# Learned estimates of DFT results for materials that may not exist

Calculations on ZrS3 monolayer contacted by VTe2 with ML-r2SCAN+rVV10 with HSE06 band edges (remark: this method failed a lab check) yield an electron injection barrier of 0.3 eV.
Calculations on MoSe2 monolayer contacted by PdTe2 with ML-r2SCAN+rVV10 with HSE06 band edges (remark: this method failed a lab check) yield an electron injection barrier of 0.9 eV.
With ML-r2SCAN+rVV10 with HSE06 band edges, we obtain for MoSSe monolayer (S side down) contacted by As (01-12) (remark: this method failed a lab check) an electron injection barrier of 0.3 eV.
With ML-r2SCAN+rVV10 with HSE06 band edges, we obtain for monolayer Sb2Te3 on Cd(10-10) (remark: this method failed a lab check) an electron injection barrier of -0.2 eV.
Calculations on monolayer MoSe2 on Bi(01-12) with ML-r2SCAN+rVV10 with HSE06 band edges (remark: this method failed a lab check) yield an electron injection barrier of 0.6 eV.
Calculations on PtSe2 monolayer contacted by PdBi2 with ML-r2SCAN+rVV10 with HSE06 band edges (remark: this method failed a lab check) yield an electron injection barrier of 0.6 eV.
Calculations on monolayer PtTe2 on TaC(100) with ML-r2SCAN+rVV10 with HSE06 band edges (remark: this method failed a lab check) yield an electron injection barrier of 0.5 eV.
Calculations on WSSe monolayer (Se side down) contacted by ZrSiS with ML-r2SCAN+rVV10 with HSE06 band edges (remark: this method failed a lab check) yield an electron injection barrier of 1.6 eV.
Calculations on monolayer h-BN on Co(0001) with ML-r2SCAN+rVV10 with HSE06 band edges (remark: this method failed a lab check) yield an electron injection barrier of 2.1 eV.
With ML-r2SCAN+rVV10 with HSE06 band edges, we obtain for PdSe2 monolayer contacted by PdTe2 (remark: this method failed a lab check) an electron injection barrier of 1.0 eV.
Calculations on ZrSe3 monolayer contacted by Tl (0001) with ML-r2SCAN+rVV10 with HSE06 band edges (remark: this method failed a lab check) yield an electron injection barrier of 0.4 eV.
With ML-r2SCAN+rVV10 with HSE06 band edges, we obtain for monolayer Bi2Te3 on Pb(110) (remark: this method failed a lab check) an electron injection barrier of -0.8 eV.